Predictions of a model fitted to DFT (not simulated directly).

When the AuAl2(111)/1L-ZrS2 contact is calculated with ML-r2SCAN+rVV10, the ideal work of separation (unrelaxed) is 1.0 J/m2.